These notes report only estimates from a machine-learned model of what the named methods would give, not calculations or measurements. Some random noise has been added.

The value we adopt for the surrogate HSE06 binding energy (positive if they attract) (between neutral defects) of a Ge_{Ca}-Ni_{i} pair in cubic calcium fluoride is 2.53 eV.
As for the Cr_In-Ag_In associate in ZB indium monophosphide, the binding energy (positive if they attract) (between neutral defects) with surrogate HSE06 comes out at 0.6 eV.
When interstitial Hf next to interstitial Mn in C (Fd-3m) is treated with surrogate HSE06, the binding energy of the complex (neutral pair from neutral constituents, isolated defects minus complex) is 6.28 eV.
Method: surrogate HSE06; property: binding energy (positive if they attract) (between neutral defects); structure: a pair made of a Fe dopant on an In site and a F dopant on a P site in zinc-blende indium(III) phosphide; value: -0.1 eV.
Turning to a pair of adjacent defects in ML WSe₂ comprising an extra fluorine atom on the monolayer and the cobalt-on-W substitution, the surrogate HSE06 binding energy (neutral pair relative to its separate neutral parts, positive if bound) amounts to 1.8 eV.
This section concerns the Zn-Li pair (Znᵢ–Liᵢ) in anatase titania (I4₁/amd), whose pair binding energy for neutral defects (> 0 is attractive) in surrogate HSE06 is about 0.3 eV.
For a nearest-neighbor Nb_i–S_O pair in quartz (SiO2) (P3221), the pair binding energy (neutral defects, > 0 is attractive) at the surrogate HSE06 level of theory is 0.79 eV.
The pair binding energy for neutral pair from neutral constituents (energy released on pairing) that surrogate HSE06 assigns to the hafnium–fluorine complex (Hfᵢ–F_C) in 4H-silicon carbide is 3.3 eV.
